Learned estimates of DFT results for real and hypothetical materials (not calculations):

When the amorphous HfO1.22N0.52/InP heterojunction is calculated with ML-r2SCAN with hybrid band edges, after melting in r2SCAN (remark: this method failed a lab check), the ΔEc (Hf1O1.22N0.52 minus InP) is 1.97 eV.
When the amorphous Al0.6La0.4O1.5/SiGe heterojunction is calculated with ML-r2SCAN with hybrid band edges (remark: a learned potential made the glass; this method failed a lab check), the ΔEc (Al0.6La0.4O1.5 minus SiGe) is 2.38 eV.